Formula	Symmetry	Functional	Result
PdC2O4	C2/c	ML-DFT-HSE06	clamped-ion dielectric permittivity ε(∞) 3.25
NaRuO3	R3c	ML-HSE06, on the structure from r²SCAN	clamped-ion dielectric permittivity ε(∞) 11.9
Y6Te2As2WO20	P-1	ML-DFT-r2SCAN	clamped-ion dielectric permittivity ε(∞) 4.19
AgNiAuF6	P-31c	ML-DFT-HSE06	clamped-ion dielectric permittivity ε(∞) 4.31
RbLaS2	P6_3/mmc	ML-DFT-HSE06	clamped-ion dielectric permittivity ε(∞) 4.24
CaBiBS4	C2/m	ML-r²SCAN and r²SCAN+rVV10	clamped-ion dielectric permittivity ε(∞) 6.27
Mg3TiO5	P4_2/m	ML-DFT-r2SCAN	optical dielectric constant calculated with r2SCAN 3.56
MgZn7S8	F-43m	ML-r²SCANh	clamped-ion dielectric permittivity ε(∞) 5.02
Mg2BeCd3S6	P-1	ML-DFT-r2SCAN	clamped-ion dielectric permittivity ε(∞) 4.84
Ce3HfO8	C2/c	ML-DFT-r2SCAN	clamped-ion dielectric permittivity ε(∞) 6.14
Cs3K2Nb3C2O13	P1	ML-DFT-r2SCAN	clamped-ion dielectric permittivity ε(∞) 3.07
Ba2CaTi2Nb2O12	I4/mmm	ML-DFT-r2SCAN	optical dielectric constant calculated with r2SCAN 5.59